formula & space group & case & method & remark & result \\
\hline
(100) Hf₃ON₃ surface & I4̄3m & - & ML-RPBE & - & adsorption energy of N by RPBE 0.31 eV \\
Re in Pt at 650 K & - & - & ML-DFT-r2SCAN & - & free energy of segregation to grain boundaries 0.00 eV \\
β-Al0.25Ga1.75O3/β-Al1.25In0.25Ga0.5O3 on β-Al1.25Ga0.75O3(−201) & - & - & an ML model of a dielectric-dependent hybrid+SOC & this method failed a lab check & electron barrier from the first layer into the second 0.56 eV \\
nickel cobalt oxide (NiCoO₂) & Immm & - & ML-QSGW & - & estimated band gap 4.05 eV \\
glassy Fe-Sr-Co-Si (29 at.% Sr, 23 at.% Co and 14 at.% Si, balance Fe) & - & - & ML-DFT-r2SCAN & a learned potential made the glass & density 4.86 g/cm³ \\
In0.5Ga0.5P/GaP0.375Sb0.625 on InP(110) & - & - & ML-HSE06+SOC & this method failed a lab check & hole barrier from the first layer into the second -0.68 eV \\
W₄Cu₂NiGdO₁₆ & P1 & - & ML-DFT-HSE06 & - & formation energy -1.99 eV/atom \\
Ti-Co-Ga compound Ti₂CoGa₂ & I4₁/amd & - & ML-DFT-r2SCAN & - & bulk modulus 138 GPa \\
manganese indium germanide (MnInGe) & P4/nmm & neutral Mn vacancy (VMn), manganese-rich environment & ML-DFT-r2SCAN & - & formation energy 0.78 eV \\
calcium indium tantalum oxide (Ca₂InTaO₆) & Pbam & - & ML-DFT-HSE06 & - & electronic permittivity 3.87 \\
thulium gold telluride (TmAuTe₂) & P3m1 & - & ML-DFT-r2SCAN & - & electronic permittivity by r2SCAN 11.4 \\
CrGdSeO₆ & P4̄ & - & ML-r²SCAN+U & without LO-TO splitting & highest zone-center phonon 760 cm-1 \\
SnOTe₃ & R3̄m & - & ML-r²SCAN+rVV10 & - & estimated band gap 0.00 eV \\
Sc-Zn-Ag-Ir compound ScZn₂Ag₁₀Ir & Pmc2₁ & - & ML-DFT-r2SCAN & - & resistivity at 300 K 14.9 μΩ cm \\
Ta-Ge-W-O glass (cation ratio Ta:Ge:W = 41:38:21) & - & - & ML-r²SCAN+rVV10 & a learned potential made the glass & Young's modulus 58 GPa \\
Sn-In-P-O glass (cation ratio Sn:In:P = 55:25:20) & - & - & ML-r²SCAN+rVV10 & a learned potential made the glass & Young's modulus 101 GPa \\